Machine-learning estimates, not calculations

Fdd2 Ba3P4(110) on Pca21 PtGeSe(100) | ML-estimated r2SCAN+rVV10 | work of separation: 1.11 J/m²
P3̄m1 Ti₂O(0001) on top of Cmc2₁ BaZnF₄(110) | ML-estimated r2SCAN+rVV10 (remark: this method failed a lab check: work of separation) | work of separation: 2.35 J/m²
P63/mmc Ti3Al(10-10) on R-3m PtCoO2(0001) | ML-estimated r2SCAN+rVV10 | work of separation: 6.99 J/m²
R3̄c Ti₂O₃(0001) on top of P6₃/mmc ZrNi₃(101̄0) | ML-estimated r2SCAN+rVV10 | work of separation: 2.89 J/m²
Pm3̄m Fe₄N(100) on top of I4/m Ti₅Te₄(110) | ML-estimated r2SCAN+rVV10 | work of separation: 2.11 J/m²
Fm-3m VN(100) on Fm-3m TbAs(100) | ML-estimated r2SCAN+rVV10 | work of separation: 1.28 J/m²
Pm-3m MgAu(110) on Fm-3m YB12(111) | ML-estimated r2SCAN+rVV10 | work of separation: 2.69 J/m²
Im3̄m W(100) on top of R3̄m Ge₄As₂Te₇(0001) | ML-estimated r2SCAN+rVV10 (remark: this method failed a lab check: work of separation) | work of separation: 2.92 J/m²
Cmcm YGe₃(001) on top of P3₁21 BaZnO₂(0001) | ML-estimated r2SCAN+rVV10 (remark: this method failed a lab check: work of separation) | work of separation: 1.14 J/m²
R3̄m Ba₃P₂O₈(0001) on top of Pnma GdScO₃(110) | ML-estimated r2SCAN+rVV10 | work of separation: 1.27 J/m²
P4/nmm CaHBr(001) on top of P3̄m1 SrMg₂As₂(0001) | ML-estimated r2SCAN+rVV10 | work of separation: 0.27 J/m²
Pm3̄n Mo₃Si(100) on top of R3̄m BaGeF₆(011̄2) | ML-estimated r2SCAN+rVV10 (remark: this method failed a lab check: work of separation) | work of separation: 0.92 J/m²
Pm3̄m LaZn(100) on top of Pnma IrSi(101) | ML-estimated r2SCAN+rVV10 | work of separation: 3.11 J/m²
Pmmn Cu₃Al(001) on top of C2/c LaNbO₄(110) | ML-estimated r2SCAN+rVV10 (remark: this method failed a lab check: work of separation) | work of separation: 1 J/m²
Pm3̄m NdZn(110) on top of I4̄3d Y₂C₃(110) | ML-estimated r2SCAN+rVV10 | work of separation: 1.86 J/m²
P63/mmc Co(10-10) on Fd-3m Si(111) | ML-estimated r2SCAN+rVV10 (remark: this method failed a lab check: work of separation) | work of separation: 3.64 J/m²
Pm3̄m MgPd(100) on top of Pnma NiSi(011) | ML-estimated r2SCAN+rVV10 | work of separation: 3.36 J/m²
Cmcm CaAg(010) on top of P2₁/c Ba₃P₁₄(010) | ML-estimated r2SCAN+rVV10 (remark: this method failed a lab check: work of separation) | work of separation: 1.1 J/m²
F-43m NbRuSb(110) on I-43d Th3P4(110) | ML-estimated r2SCAN+rVV10 | work of separation: 2.32 J/m²
P4₂/mnm IrO₂(100) on top of P6₃/m Sr₃GaN₃(101̄1) | ML-estimated r2SCAN+rVV10 (remark: this method failed a lab check: work of separation) | work of separation: 1.63 J/m²
P6₃/mmc C(0001) on top of Pm3̄m YZn(100) | ML-estimated r2SCAN+rVV10 | work of separation: 1.35 J/m²
Fd3̄m Co₃O₄(100) on top of I4₁/a SrWO₄(001) | ML-estimated r2SCAN+rVV10 | work of separation: 1.57 J/m²
LaAlO₃(101̄4)–Cu(001) interface | ML-estimated r2SCAN+rVV10 (remark: this method failed a lab check: a work of adhesion's change between two substrates) | work of separation: 1.22 J/m²
Ir(111) on ZrC(110) (rock salt structure) | ML-estimated r2SCAN+rVV10 (remark: this method has passed no lab check, and failed one on pairs that react) | work of separation: 4.89 J/m²